Surrogate-model predictions

Compound, Functional, Remark, W_sep [J/m^2]
magnesium tungstate (010) with a zirconium(0001) overlayer, surrogate r2SCAN+rVV10, this method failed a lab check: a work of adhesion's change between two substrates, 2.32
thorium mononitride (100) on top of tantalum oxynitride (100), surrogate r2SCAN+rVV10, this method failed a lab check: work of separation, 2.97
Pm-3m PdCu3(110) on Fm-3m Au(111), surrogate r2SCAN+rVV10, -, 2.98
NaInSe2(10-14) on top of AlInAs2(112) [zincblende (110)], surrogate r2SCAN+rVV10, -, 0.6
rubidium calcium fluoride (110) on top of copper gallium diselenide (110), surrogate r2SCAN+rVV10, -, 0.68
P4/nmm TaMoN(001) on P-3m1 Sb2Te(0001), surrogate r2SCAN+rVV10, -, 0.84
hafnium monosilicide (001) on top of thulium(0001), surrogate r2SCAN+rVV10, -, 2.86
hafnium(10-11) on top of CuBSe2(110), surrogate r2SCAN+rVV10, this method failed a lab check: work of separation, 2.79
ruthenium(0001) on top of lanthanum tristannide (111), surrogate r2SCAN+rVV10, -, 3.04
Zr3Ge(100) on top of strontium oxide (100), surrogate r2SCAN+rVV10, this method failed a lab check: work of separation, 1.38
platinum silicide (100) on top of hexagonal niobium nitride (10-10), surrogate r2SCAN+rVV10, -, 1.95
LaRu2(111) on top of magnesium iodide (0001), surrogate r2SCAN+rVV10, this method failed a lab check: work of separation, 0.48
ThRh3(100) on top of scandium trialuminide (111), surrogate r2SCAN+rVV10, -, 4.91
trinickel diselenide (10-11) on top of ytterbium(110), surrogate r2SCAN+rVV10, -, 2.15
I41/amd Sn(100) on P-3m1 CaCd2Sb2(01-11), surrogate r2SCAN+rVV10, this method failed a lab check: work of separation, 0.67
Al(111) on Y2SiO5(001) (X2 oxyorthosilicate structure), surrogate r2SCAN+rVV10, this method failed a lab check: a work of adhesion's change between two substrates, 0.98
P6/mmm AlB2(10-12) on I4/mmm Sr4P2O(110), surrogate r2SCAN+rVV10, this method failed a lab check: work of separation, 1.35
TiRe(110) on top of boron oxide (01-11), surrogate r2SCAN+rVV10, this method failed a lab check: work of separation, 1.17
Nb3Al2C(100) on top of boron phosphide (110), surrogate r2SCAN+rVV10, this method failed a lab check: work of separation, 2.65
potassium bismuthide (0001) on top of LaOS(110), surrogate r2SCAN+rVV10, -, 0.92
Zr3Te(100) on top of aluminum phosphide (100), surrogate r2SCAN+rVV10, this method failed a lab check: work of separation, 2.74
TmNiSb(110) on top of HfPdSn(100), surrogate r2SCAN+rVV10, -, 2.44
Pt3Si(11-1) on top of tantalum disulfide (0001), surrogate r2SCAN+rVV10, -, 1.74
Fm-3m PrH2(110) on Cc Ga2Se3(010), surrogate r2SCAN+rVV10, this method failed a lab check: work of separation, 1.51
tantalum nitride (11-20) [P-62m] on top of Te2SO7(010), surrogate r2SCAN+rVV10, this method failed a lab check: work of separation, 0.4
In(101) on WB(112) (α-MoB structure), surrogate r2SCAN+rVV10, "this method has passed no lab check, and failed one on pairs that react", 1.87
Fm-3m Ag(110) on R-3m Ba3Nb2O8(01-12), surrogate r2SCAN+rVV10, this method failed a lab check: work of separation, 0.59
neodymium(0001) on top of distrontium silicide (001), surrogate r2SCAN+rVV10, this method failed a lab check: work of separation, 1.23
C-terminated ditungsten carbide (110) with a magnesium(0001) overlayer, surrogate r2SCAN+rVV10, "this method has passed no lab check, and failed one on pairs that react", 2.38
palladium(111) on top of lead selenide (110), surrogate r2SCAN+rVV10, this method failed a lab check: work of separation, 1.85
titanium(10-11) on top of hexagonal copper aluminum oxide (10-10), surrogate r2SCAN+rVV10, this method failed a lab check: work of separation, 3.19
vanadium dihydride (110) on top of Ni3Ge(100), surrogate r2SCAN+rVV10, -, 3.96